crystal; symmetry; method; interband ε2 at 5 eV
GaAu2; Pnma; ML-r2SCAN; 4.81
AlSn3Ca4; R-3m; ML-r2SCAN; 5.74
ScPdGa2; P-31c; ML-r2SCAN; 9.5
NaAc2Sc3CCl9; Amm2; ML-r2SCAN; 1.57
Ca2Mg6N; Fm-3m; ML-r2SCAN; 1.97
CuOs4La; P1; ML-r2SCAN; 10.4
Zr3Ti2MgN6; C2/m; ML-r2SCAN; 6.12
Sc6Ge3I5; C2/m; ML-r2SCAN+rVV10; 6.65
Pt2Zr2Sr; I4/mmm; ML-r2SCAN; 10.6
Al9FeCa; P6_3/mmc; ML-r2SCAN; 5.41
SnIn18Al2; C2/m; ML-r2SCAN; 1.03
IrSb4; R-3m; ML-r2SCAN+rVV10; 9.2
HfHoGe; P4/nmm; ML-r2SCAN; 8.5
PtCo3Al2; R-3m; ML-r2SCAN; 7.34
AlPt3C2; P6_3/mmc; ML-r2SCAN; 8.5
La2Ga3GeP4; P-4m2; ML-r2SCAN; 10.0
Pd8Ag4Sr; I4/mmm; ML-r2SCAN; 4.64
Sn4NiGa5Ti2Ge8; Pmma; ML-r2SCAN; 8.06
V5Ti3N8; R-3m; ML-r2SCAN; 7.88
Al9TiY2; P4/mmm; ML-r2SCAN; 10.5
Sn3Mg2Y2; C2/m; ML-r2SCAN; 7.51
CuPtPd6; P4/mmm; ML-r2SCAN; 4.89
Ag2CuMn3; P4/mmm; ML-r2SCAN; 5.95
CaLa3As4Pd4Pt12; F-43m; ML-r2SCAN; 7.89